None of the values below was calculated or measured; each is a machine-learned estimate of what the named method would yield. Some random noise has been added.

With the ML-estimated HSE06 functional, the binding energy (energy released when two neutral defects form a neutral pair) for the 1NN complex of H substituting for O with interstitial Sc in Sc2O3 (Ia-3) works out to about 0.7 eV.
The predicted pair dissociation energy (energy needed to split the neutral pair into isolated neutral defects) for a single Pt interstitial immediately neighbouring Pd on the Cu sublattice in Cu2O (Pn-3m), using ML-estimated HSE06, is 1.1 eV.
The relaxed separation energy per unit area that ML-estimated r2SCAN assigns to the Pd(001)/O-ended delafossite-type PtCoO2(0001) interface with 0.91 ML of N (remark: not checked against measurements) is about 0.1 J/m².
The ML-estimated r2SCAN bulk-to-interface transfer energy (dopant energy at the best interface site minus that in the semiconductor) for substitutional As in the interfacial region of amorphous Y0.8Ta0.2O1.7/SiGe3(001) (remark: an idealized interface; a learned potential made the glass) is -0.8 eV.
For ZnO (P63mc) containing the Br_O substitutional defect and an extra Co atom between lattice sites as nearest neighbours, ML-estimated HSE06 gives the neutral binding energy (referenced to the two isolated neutral defects, positive if pairing is favoured) as -0.2 eV.
What does ML-estimated r2SCAN+rVV10 give for the relaxed adhesion energy (work per area to split the interface, minimized over which surface keeps the impurity) of RuAl(110) on MnP-type NiGe(011) with B at a dose of 9.1e14 cm^-2 between them (remark: this method has passed no lab check, and failed one on pairs that react)? about 2.9 J/m2.
The separation energy per unit area (after relaxation, impurity kept on the side that minimizes the energy) that ML-estimated r2SCAN assigns to Ru(0001) in contact with baddeleyite-type HfO2(-111) across an interface containing 6.9e14 atoms/cm² of H (remark: not checked against measurements) is 0.7 J/m².
The pair binding energy (neutral charge states, negative if unbound) for one Au atom in place of a host Zn atom in the first coordination shell of one N atom in place of a host Se atom in zinc-blende ZnSe, according to ML-estimated HSE06, is 0.62 eV.
The short answer is that the ML-estimated r2SCAN energy of segregation (dopant at the optimal interface site minus dopant in the semiconductor) for the Hf5Ga3 (relaxed from COD 1523286)/Si(001) interface with a single S interstitial (remark: an idealized interface) is -3.1 eV.
The short answer is that the ML-estimated r2SCAN+rVV10 relaxed work of separation (impurity left on the energetically preferred surface) for Pd(111) in contact with Ti-ended TiB2(0001) (aluminium diboride structure) across an interface containing C at a coverage of 0.78 ML (remark: this method has passed no lab check, and failed one on pairs that react) is 3.1 J/m².
Our ML-estimated HSE06 estimate of the pair dissociation energy (energy needed to split the neutral pair into isolated neutral defects) for In substituting for Ge and the Ge monovacancy on neighbouring sites in quartz-type GeO2 is about 3.91 eV.
The interfacial segregation energy that ML-estimated r2SCAN assigns to interstitial Mo at the boundary between Si(001) and a film of VGe2 (remark: an idealized interface) is -1.52 eV.
Question: For Hf at a site normally held by Ga next to Li at a site normally held by Ga in zinc-blende GaP (remark: all defects neutral), what is the pair binding energy in ML-estimated HSE06? Answer: 2.0 eV.
Property: neutral-pair binding energy; system: Ba on the Mo sublattice adjacent to substitutional P on the S site in MoS2 (P63/mmc); ML-estimated HSE06 value: 0.88 eV.
Q: What is the ML-estimated r2SCAN+rVV10 relaxed work of separation (cost per unit area of detaching the film, with the impurity on the more favourable face) for rutile-type RuO2(101) coated with Pt(001), with 9.6 S atoms per square nanometre at the boundary (remark: this method has passed no lab check, and failed one on pairs that react)? A: 0.4 J/m2.
Question: For the V_Ge defect in SiGe (F-43m) after capturing a single Cr interstitial (remark: all defects neutral), what is the pair binding energy in ML-estimated HSE06? Answer: 2.59 eV.
